# Machine-learning estimates for possibly hypothetical materials (not calculations)

ML-r2SCAN+rVV10 gives the tungsten(110)/lanthanum oxide (0001) interface (remark: this method failed a lab check) a work of separation of 1.62 J/m².
ML-r2SCAN+rVV10 gives the CuZn(110)/aluminum fluoride (01−12) interface (remark: this method failed a lab check) a work of separation of 0.35 J/m².
ML-r2SCAN+rVV10 gives the iron(110)/lanthanum phosphate (001) interface (remark: this method failed a lab check) a work of separation of 1.05 J/m².
ML-r2SCAN+rVV10 gives the titanium nitride (001)/tin dioxide (100) interface (remark: this method failed a lab check) a work of separation of 1.86 J/m².
ML-r2SCAN+rVV10 predicts that the vanadium(110)/corundum-structured gallium oxide (0001) interface (remark: this method failed a lab check) has a work of separation of 2.55 J/m².
ML-r2SCAN+rVV10 gives Cu(001) on MoSi2(101) (molybdenum disilicide structure) (remark: this method failed a lab check) a work of separation of 3.43 J/m².
ML-r2SCAN+rVV10 predicts that the iridium(111)/PtCoO2(01−12) interface (remark: this method failed a lab check) has a work of separation of 2.47 J/m².
ML-r2SCAN+rVV10 predicts that Pt(001) on HfC(110) (rock salt structure) (remark: this method failed a lab check) has a work of separation of 5.10 J/m².
ML-r2SCAN+rVV10 gives the tungsten(110)/tantalum(V) nitride (011) interface (remark: this method failed a lab check) a work of separation of 2.61 J/m².
ML-r2SCAN+rVV10 predicts that the rhodium(111)/rock salt-structured tantalum nitride (001) interface (remark: this method failed a lab check) has a work of separation of 4.30 J/m².
ML-r2SCAN+rVV10 predicts that the beryllium(0001)/tungsten dioxide (111) interface (remark: this method failed a lab check) has a work of separation of 1.72 J/m².
ML-r2SCAN+rVV10 gives the scandium(0001)/tin monoxide (001) interface (remark: this method failed a lab check) a work of separation of 1.34 J/m².